Machine-learning estimates for possibly hypothetical materials

At the ML-DFT (r2SCAN) level, Ti$_{21}$Ge$_{40}$Se$_{39}$ glass (at.%) (remark: a learned potential made the glass) shows a static dielectric constant of 22.
At the ML-DFT (r2SCAN) level, (SnO$_{2}$)$_{0.457}$(In$_{2}$O$_{3}$)$_{0.16}$(ZnO)$_{0.309}$(Ga$_{2}$O$_{3}$)$_{0.074}$ glass (remark: a learned potential made the glass) shows a static dielectric constant of 15.
According to ML-DFT (r2SCAN), (Ta$_{2}$O$_{5}$)$_{0.588}$(La$_{2}$O$_{3}$)$_{0.167}$(HfO$_{2}$)$_{0.246}$ glass (remark: a learned potential made the glass) has a static dielectric constant of 20.
According to ML-DFT (r2SCAN), Ga$_{11}$Ge$_{3}$As$_{12}$Se$_{74}$ glass (at.%) (remark: a learned potential made the glass) has a static dielectric constant of 11.
At the ML-DFT (r2SCAN) level, amorphous H35N36Si23B6 at 2.419 g/cm³ (remark: a learned potential made the glass) shows a static dielectric constant of 6.5.
According to ML-DFT (r2SCAN), Si$_{0.69}$Nb$_{0.31}$O$_{1.676}$N$_{0.319}$ glass (remark: a learned potential made the glass) has a static dielectric constant of 8.
At the ML-DFT (r2SCAN) level, amorphous Al70Ni30 oxynitride with 48% N (remark: a learned potential made the glass) shows a static dielectric constant of 11.
According to ML-DFT (r2SCAN), Nb$_{21}$Sb$_{16}$Te$_{63}$ glass (at.%) (remark: a learned potential made the glass) has a static dielectric constant of 29.
At the ML-DFT (r2SCAN) level, SiO$_{2}$–HfO$_{2}$ glass (92 mol% SiO$_{2}$, 8 mol% HfO$_{2}$) (remark: a learned potential made the glass) shows a static dielectric constant of 4.3.
At the ML-DFT (r2SCAN) level, (La$_{2}$O$_{3}$)$_{0.681}$(SrO)$_{0.319}$ glass (remark: a learned potential made the glass) shows a static dielectric constant of 24.
At the ML-DFT (r2SCAN) level, (Al$_{2}$O$_{3}$)$_{0.652}$(Y$_{2}$O$_{3}$)$_{0.134}$(SiO$_{2}$)$_{0.214}$ glass (remark: a learned potential made the glass) shows a static dielectric constant of 9.
According to ML-DFT (r2SCAN), Si$_{0.68}$Hf$_{0.32}$O$_{1.479}$N$_{0.347}$ glass (remark: a learned potential made the glass) has a static dielectric constant of 8.